Rh3Se8 on AlAs(001) / ML-r2SCAN with HSE06 band edges (remark: this method failed a lab check) / p-type SBH: 1.01 eV
NiSc14HfO24 (space group P-1) / ML-DFT (r2SCAN) / maximum on-site magnetic moment: 1.67 μB
Nd3SbO7 (space group No. 63) / ML-r2SCAN + spin-orbit coupling / conduction band spin-splitting energy: 0.0 meV
VY4La8P3 (space group No. 123) / ML-DFT (r2SCAN) / degree of spin polarization of the current: -5 %
RhBa4O6 (space group No. 139) / ML-DFT (r2SCAN) / elastic stiffness constant C12: 68 GPa
triclinic bismuth nickelate / ML-GW (G0W0@r2SCAN) / predicted E_g^dir: 1.17 eV
La8As3P4 (space group No. 12) / ML-r2SCAN+rVV10 / hyperbolic bandwidth: 0.000 eV
Cu2CoAl (space group P4/mmm) / ML-DFT (r2SCAN) / average interband ε₂ between 800 and 2500 nm: 29.7